## bismuth oxyselenide (112)/magnesium oxide (100) stack
ML-r2SCAN+rVV10 results
remark: this method failed a lab check
separation work: 0.58 J m⁻²

## P4/mbm Ta3B2(100) on I4mm Pb2ZrTiO6(110) [perovskite (100)]
ML-r2SCAN+rVV10 results
remark: this method failed a lab check
separation work: 3.03 J m⁻²

## iridium(110)/vanadium tetrasulfide (11-1) stack
ML-r2SCAN+rVV10 results
remark: this method failed a lab check
separation work: 2.76 J m⁻²

## zinc gallate (100)/tungsten carbide (10-10) stack
ML-r2SCAN+rVV10 results
remark: this method failed a lab check
separation work: 2.12 J m⁻²

## P4/nmm Bi2OS2(001) on P4/nmm SrFI(001)
ML-r2SCAN+rVV10 results
remark: this method failed a lab check
separation work: 0.26 J m⁻²

## hafnium ditelluride (0001)/bcc tungsten(100) stack
ML-r2SCAN+rVV10 results
remark: this method failed a lab check
separation work: 1.72 J m⁻²

## aluminum fluoride (0001)/platinum monogermanide (101) stack
ML-r2SCAN+rVV10 results
remark: this method failed a lab check
separation work: 0.74 J m⁻²

## sodium bromide (100)/zinc metavanadate (10-1) stack
ML-r2SCAN+rVV10 results
remark: this method failed a lab check
separation work: 0.35 J m⁻²

## OsAs<sub>2</sub>(010)/NaRhO<sub>2</sub>(10-14) stack, lattice match 3
ML-r2SCAN+rVV10 results
remark: this method failed a lab check
separation work: 1.24 J m⁻²

## silver(111)/LiZn(111) stack
ML-r2SCAN+rVV10 results
remark: this method failed a lab check
separation work: 1.54 J m⁻²

## gold(100)/RbLaSe<sub>2</sub>(10-14) stack
ML-r2SCAN+rVV10 results
remark: this method failed a lab check
separation work: 0.95 J m⁻²

## barium antimonate (10-11)/strontium dialuminate (001) stack
ML-r2SCAN+rVV10 results
remark: this method failed a lab check
separation work: 1.79 J m⁻²

## magnesium oxide (100)/YAg(100) stack
ML-r2SCAN+rVV10 results
remark: this method failed a lab check
separation work: 1.05 J m⁻²

## P4/mmm SrNb4O6(001) on P21/m In6S7(001)
ML-r2SCAN+rVV10 results
remark: this method failed a lab check
separation work: 1.00 J m⁻²

## F-43m InAs(110) on P42/mnm MgF2(100), fit 2
ML-r2SCAN+rVV10 results
remark: this method failed a lab check
separation work: 0.34 J m⁻²

## Ba<sub>3</sub>In<sub>2</sub>O<sub>6</sub>(001)/tungsten carbide (10-10) stack
ML-r2SCAN+rVV10 results
remark: this method failed a lab check
separation work: 1.10 J m⁻²